Estimates for ideal, clean interfaces

{"compound": "Fm-3m Cu(111) on P4bm Ba2TiSi2O8(100)", "method": "ML-predicted r2SCAN+rVV10", "remark": "this method failed a lab check: work of separation", "ideal work of separation [J/m2]": 0.74}
{"compound": "P21/m TaSe3(10-2) on Fd-3m YNi2(110)", "method": "ML-predicted r2SCAN+rVV10", "ideal work of separation [J/m2]": 2.25}
{"compound": "tetragonal Nb₃Si₂(100) on hexagonal YB₂(101̄1)", "method": "ML-predicted r2SCAN+rVV10", "ideal work of separation [J/m2]": 3.21}
{"compound": "Al-ended Ta₂AlC(0001)–Ir(001) interface", "method": "ML-predicted r2SCAN+rVV10", "remark": "this method has passed no lab check, and failed one on pairs that react", "ideal work of separation [J/m2]": 5.86}
{"compound": "Td-TaIrTe₄(001) on cubic LaH₂(110)", "method": "ML-predicted r2SCAN+rVV10", "ideal work of separation [J/m2]": 0.92}
{"compound": "orthorhombic Ru₄Si₃(001) on ε-GaSe(0001)", "method": "ML-predicted r2SCAN+rVV10", "remark": "this method failed a lab check: work of separation", "ideal work of separation [J/m2]": 0.75}
{"compound": "tetragonal MnAl(001) on trigonal AgScSe₂(101̄0)", "method": "ML-predicted r2SCAN+rVV10", "remark": "this method failed a lab check: work of separation", "ideal work of separation [J/m2]": 1.77}
{"compound": "orthorhombic BaPdS₂(110) on tetragonal HfO₂(100)", "method": "ML-predicted r2SCAN+rVV10", "ideal work of separation [J/m2]": 0.81}
{"compound": "tetragonal WO₃(001) on tetragonal SrMoO₄(001)", "method": "ML-predicted r2SCAN+rVV10", "ideal work of separation [J/m2]": 0.64}
{"compound": "Pm-3m Ni3Si(110) on Pnnm Zr2Se(110)", "method": "ML-predicted r2SCAN+rVV10", "ideal work of separation [J/m2]": 4.14}
{"compound": "bcc Mo(110) on rhombohedral Ni₃C(101̄4)", "method": "ML-predicted r2SCAN+rVV10", "ideal work of separation [J/m2]": 4.93}
{"compound": "rhombohedral NaNO₃(101̄4) on rhombohedral InBO₃(101̄4)", "method": "ML-predicted r2SCAN+rVV10", "ideal work of separation [J/m2]": 0.81}